Machine-learning estimates for real and hypothetical materials.

glassy Ti–Ge–Si–O (28.7 at.% Ti, 3 at.% Ge, 1.7 at.% Si and 66.7 at.% O); ML-r²SCAN with HSE06's shift (remark: a learned potential made the glass; this method failed a lab check); estimated Tauc band gap: 4.07 eV
glassy Ge–Pb–Bi–Hf–O (19.8 at.% Ge, 7.7 at.% Pb, 4.8 at.% Bi, 4.4 at.% Hf and 63.3 at.% O); ML-r²SCAN with HSE06's shift (remark: a learned potential made the glass; this method failed a lab check); estimated Tauc band gap: 4.14 eV
glassy YGeSbTe (atomic ratio Y:Ge:Sb:Te = 5:12:4:79); ML-r²SCAN with HSE06's shift (remark: a learned potential made the glass; this method failed a lab check); estimated Tauc band gap: 0.61 eV
amorphous N76Ti24 oxide; ML-r²SCAN with HSE06's shift (remark: a learned potential made the glass; this method failed a lab check); estimated Tauc band gap: 3.96 eV
amorphous Ge26As74; ML-r²SCAN with HSE06's shift (remark: a learned potential made the glass; this method failed a lab check); estimated Tauc band gap: 0.79 eV
glassy InGeSe (atomic ratio In:Ge:Se = 14:34:52); ML-r²SCAN with HSE06's shift (remark: a learned potential made the glass; this method failed a lab check); estimated Tauc band gap: 0.78 eV
glassy Pb–Al–Hf–O (18.7 at.% Pb, 11.6 at.% Al, 11.2 at.% Hf and 58.5 at.% O); ML-r²SCAN with HSE06's shift (remark: a learned potential made the glass; this method failed a lab check); estimated Tauc band gap: 3.29 eV
glassy Sr–Zr–Nb–Bi–O (25.9 at.% Sr, 6.3 at.% Zr, 5.4 at.% Nb, 4.2 at.% Bi and 58.2 at.% O); ML-r²SCAN with HSE06's shift (remark: a learned potential made the glass; this method failed a lab check); estimated Tauc band gap: 4.05 eV
glassy Bi–P–Al–O (30.9 at.% Bi, 4.6 at.% P, 2.7 at.% Al and 61.8 at.% O); ML-r²SCAN with HSE06's shift (remark: a learned potential made the glass; this method failed a lab check); estimated Tauc band gap: 3.34 eV
glassy Ta–B–W–Mg–O (16.2 at.% Ta, 6.9 at.% B, 5 at.% W, 3.1 at.% Mg and 68.8 at.% O); ML-r²SCAN with HSE06's shift (remark: a learned potential made the glass; this method failed a lab check); estimated Tauc band gap: 4.41 eV
glassy Si–Al–Y–O–N (23.9 at.% Si, 11.8 at.% Al, 3.5 at.% Y, 40.7 at.% O and 20.1 at.% N); ML-r²SCAN with HSE06's shift (remark: a learned potential made the glass; this method failed a lab check); estimated Tauc band gap: 5.16 eV
glassy SbTeSe (atomic ratio Sb:Te:Se = 15:15:70); ML-r²SCAN with HSE06's shift (remark: a learned potential made the glass; this method failed a lab check); estimated Tauc band gap: 0.99 eV